Surrogate-model predictions

{"formula": "rhombohedral Sb(0001) grown on hexagonal Hf(0001)", "xc": "ML-r2SCAN+rVV10", "work of separation [J/m2]": 1.91}
{"formula": "cubic LaS(100) grown on defect chalcopyrite ZnIn2Se4(100)", "xc": "ML-r2SCAN+rVV10", "remark": "this method failed a lab check: work of separation", "work of separation [J/m2]": 1.15}
{"formula": "cubic MgAu(111) grown on face-centered cubic Rh(111)", "xc": "ML-r2SCAN+rVV10", "work of separation [J/m2]": 3.05}
{"formula": "F-43m GaP(110) on C2221 Y3TaO7(100)", "xc": "ML-r2SCAN+rVV10", "work of separation [J/m2]": 0.91}
{"formula": "I4/mmm TiAl3(001) on P4/mbm V3B2(100)", "xc": "ML-r2SCAN+rVV10", "work of separation [J/m2]": 4.62}
{"formula": "Pm-3m SrHg(110) on I4/mmm VNi3(112)", "xc": "ML-r2SCAN+rVV10", "work of separation [J/m2]": 2.54}
{"formula": "Pnma Sr3SiO(010) on Fd-3m Gd2Ti2O7(100)", "xc": "ML-r2SCAN+rVV10", "work of separation [J/m2]": 1.97}
{"formula": "Fd-3m NdPt2(110) on P42/mnm Ti2N(111)", "xc": "ML-r2SCAN+rVV10", "work of separation [J/m2]": 3.72}
{"formula": "Cmcm CaTi2O4(010) on Pm-3m YAg(111)", "xc": "ML-r2SCAN+rVV10", "work of separation [J/m2]": 2.16}
{"formula": "tetragonal BaO2(001) grown on β-Zr2N2S(0001)", "xc": "ML-r2SCAN+rVV10", "work of separation [J/m2]": 0.84}
{"formula": "trigonal SiTe2(0001) grown on cubic GaP(100)", "xc": "ML-r2SCAN+rVV10", "remark": "this method failed a lab check: work of separation", "work of separation [J/m2]": 0.34}
{"formula": "cubic TaC(100) grown on tetragonal K2PdCl4(201)", "xc": "ML-r2SCAN+rVV10", "remark": "this method failed a lab check: work of separation", "work of separation [J/m2]": 0.52}
{"formula": "C49 ZrSi2(010) grown on tetragonal ZrH2(112)", "xc": "ML-r2SCAN+rVV10", "work of separation [J/m2]": 2.74}
{"formula": "Pa-3 PdSb2(110) on I-42d AgAlSe2(101)", "xc": "ML-r2SCAN+rVV10", "remark": "this method failed a lab check: work of separation", "work of separation [J/m2]": 0.96}
{"formula": "monoclinic NdSe2(100) grown on cubic InAs(100)", "xc": "ML-r2SCAN+rVV10", "work of separation [J/m2]": 0.83}
{"formula": "cubic CoSi(110) grown on monoclinic Ga4GeO8(001)", "xc": "ML-r2SCAN+rVV10", "remark": "this method failed a lab check: work of separation", "work of separation [J/m2]": 1.9}
{"formula": "GdFeO3-type SrRuO3(100) grown on cubic BaMoO3(110)", "xc": "ML-r2SCAN+rVV10", "work of separation [J/m2]": 3.7}
{"formula": "hexagonal TaS2(0001) grown on rhombohedral MgTiO3(0001)", "xc": "ML-r2SCAN+rVV10", "remark": "this method failed a lab check: work of separation", "work of separation [J/m2]": 0.55}
{"formula": "B2 NdZn(110) grown on cubic LaNi2(111)", "xc": "ML-r2SCAN+rVV10", "work of separation [J/m2]": 2.1}
{"formula": "orthorhombic CaH2(100) grown on orthorhombic Ba2ZnBi2(010)", "xc": "ML-r2SCAN+rVV10", "work of separation [J/m2]": 0.59}
{"formula": "Ir(001) on Si-ended V3Si(111) (A15 structure)", "xc": "ML-r2SCAN+rVV10", "remark": "this method has passed no lab check, and failed one on pairs that react", "work of separation [J/m2]": 5.8}
{"formula": "R-3m Sr3V2O8(01-12) on Fm-3m KF(100)", "xc": "ML-r2SCAN+rVV10", "work of separation [J/m2]": 0.49}
{"formula": "Pm-3m HoMg(100) on I-42d CaGeN2(001)", "xc": "ML-r2SCAN+rVV10", "remark": "this method failed a lab check: work of separation", "work of separation [J/m2]": 3.07}
{"formula": "body-centered cubic Mo(110) grown on hexagonal Pd2Ge(11-21)", "xc": "ML-r2SCAN+rVV10", "work of separation [J/m2]": 3.73}